Estimated by a model fitted to DFT

Calculations on I4/mcm Ta2Si(112) on Fm-3m NiSi2(111) with surrogate r2SCAN+rVV10 yield an ideal work of separation of 3.61 J/m2. With surrogate r2SCAN+rVV10, we obtain for the Ru(0001)/Co2Si-structured Ni2Si(101) interface (remark: this method has passed no lab check, and failed one on pairs that react) an ideal work of separation of 4.78 J/m2. Calculations on P-3m1 ZrTe2(0001) on I41md NbP(001) with surrogate r2SCAN+rVV10 yield an ideal work of separation of 1.96 J/m2. With surrogate r2SCAN+rVV10, we obtain for the Al(111)/CrB-structured VB(111) interface (remark: this method has passed no lab check, and failed one on pairs that react) an ideal work of separation of 3.54 J/m2. Calculations on a rhombohedral Y2C(10-14)/tetragonal Co2B(101) junction with surrogate r2SCAN+rVV10 yield an ideal work of separation of 3.06 J/m2. With surrogate r2SCAN+rVV10, we obtain for an orthorhombic MoGe2(101)/hexagonal Ti2GaN(0001) junction an ideal work of separation of 4.13 J/m2. Calculations on a tetragonal Y2BiO2(103)/tetragonal Hf3Te2(001) junction with surrogate r2SCAN+rVV10 yield an ideal work of separation of 0.43 J/m2. With surrogate r2SCAN+rVV10, we obtain for a W(110) [Pm-3n]/orthorhombic GeAsSe(001) junction (remark: this method failed a lab check: work of separation) an ideal work of separation of 2.61 J/m2. Calculations on a tetragonal Sn(110)/cubic TbHg(100) junction with surrogate r2SCAN+rVV10 yield an ideal work of separation of 2.41 J/m2. Calculations on a cubic PdCu3(110)/cubic CsCl(110) junction with surrogate r2SCAN+rVV10 (remark: this method failed a lab check: work of separation) yield an ideal work of separation of 0.61 J/m2. Calculations on a hexagonal ZrNi3(10-11)/orthorhombic FeSi2(110) junction with surrogate r2SCAN+rVV10 (remark: this method failed a lab check: work of separation) yield an ideal work of separation of 4.59 J/m2. Calculations on a cubic TmIn3(111)/trigonal SrMg2Sb2(0001) junction with surrogate r2SCAN+rVV10 (remark: this method failed a lab check: work of separation) yield an ideal work of separation of 0.94 J/m2. Calculations on K(110) on HfO2(101) (tetragonal zirconia structure) with surrogate r2SCAN+rVV10 (remark: this method failed a lab check: a work of adhesion's change between two substrates) yield an ideal work of separation of 0.67 J/m2. With surrogate r2SCAN+rVV10, we obtain for an orthorhombic Co2Si(001)/orthorhombic BaGeO3(001) junction (remark: this method failed a lab check: work of separation) an ideal work of separation of 1.06 J/m2. Calculations on a tetragonal TiAlN2(110) [rock salt (100)]/rhombohedral SrCN2(01-12) junction with surrogate r2SCAN+rVV10 (remark: this method failed a lab check: work of separation) yield an ideal work of separation of 1.03 J/m2. With surrogate r2SCAN+rVV10, we obtain for a tetragonal Ta2B(101)/cubic ScAuSn(110) junction (remark: this method failed a lab check: work of separation) an ideal work of separation of 3.24 J/m2. With surrogate r2SCAN+rVV10, we obtain for a tetragonal IrO2(101)/monoclinic MgMoO4(110) junction (remark: this method failed a lab check: work of separation) an ideal work of separation of 1.39 J/m2. With surrogate r2SCAN+rVV10, we obtain for a cubic Fe(110)/monoclinic Sc2Si2O7(010) junction (remark: this method failed a lab check: work of separation) an ideal work of separation of 1.06 J/m2. With surrogate r2SCAN+rVV10, we obtain for a hexagonal YGa2(0001)/hexagonal WC(10-10) junction an ideal work of separation of 3.93 J/m2. With surrogate r2SCAN+rVV10, we obtain for a tetragonal RuO2(100)/orthorhombic Ag3Sn(021) junction an ideal work of separation of 1.34 J/m2. Calculations on a tetragonal MoSi2(001)/orthorhombic Mo2C(111) junction with surrogate r2SCAN+rVV10 yield an ideal work of separation of 4.19 J/m2. With surrogate r2SCAN+rVV10, we obtain for Tl(0001) on TaC(110) (rock salt structure) (remark: this method has passed no lab check, and failed one on pairs that react) an ideal work of separation of 1.93 J/m2. With surrogate r2SCAN+rVV10, we obtain for a hexagonal MoN(11-20)/orthorhombic AlGaN2(100) [wurtzite (11-20)] junction (remark: this method failed a lab check: work of separation) an ideal work of separation of 3.17 J/m2. Calculations on a cubic TiTc(110)/cubic Mo(110) junction with surrogate r2SCAN+rVV10 yield an ideal work of separation of 6.38 J/m2.